The (S_Se + Se_S) defect complex in Mg2SeS in R-3m (charge: 0) was studied in ML-DFT (r2SCAN), where its energy required to interchange two atoms on nearby lattice sites equals -0.04 eV. Within ML-r²SCAN+rVV10, amorphous Y54Sr25Al21 oxide (remark: a learned potential made the glass) is found to have a modulus of elasticity in tension of 91 GPa.